crystal & space group & system & theory & remark & result \\
\hline
Ti-terminated Ti5Si3(0001)/AgMg(110) interface & - & - & ML-r²SCAN+rVV10 & this method failed a lab check & reversible work per unit area to separate the interface into two free surfaces 2.19 J/m2 \\
Ir7MoAs16 & #148 & - & ML-r²SCAN & - & formation enthalpy -0.43 eV/atom \\
K2Li2MnNiO10 & #15 & - & ML-r²SCAN+U & without LO-TO splitting & ω_max(Γ) 958 1/cm \\
La3SbPN & P21/m & (10-1) surface & ML-r²SCAN+rVV10 & - & γ_surf 0.75 J/m2 \\
TaFe2Te3 in bilayer form & - & - & ML-r²SCAN+rVV10 & this method failed a lab check & energy per unit area required to separate the layers 0.340 J/m2 \\
Sr2BiNbO6 & #2 & - & ML-r²SCAN & - & conduction-band effective mass 0.75 mₑ \\
Ba2YSb3Te8 & #65 & - & ML-r²SCAN+rVV10 & - & hole effective mass 0.34 mₑ \\
β-Al0.25In0.5Ga1.25O3/β-(Al0.75Ga0.25)2O3 interface, strained to β-Ga2O3 (010) & - & - & an ML model of a dielectric-dependent hybrid+SOC & this method failed a lab check & barrier height for electrons going from β-Al0.25In0.5Ga1.25O3 to β-Al1.5Ga0.5O3 1.77 eV \\